Approximate values from a learned model for known or invented materials (not calculations)

[ML-DFT (r2SCAN)] (001)-oriented CaNiGe surface in P21/c, No. 14: adsorption energy of CH3 by r2SCAN = 0.3 eV
[ML-r2SCAN+rVV10] a-Si28.9Zr7.7O43.7N19.7 (remark: a learned potential made the glass): density = 3.2 g/cm³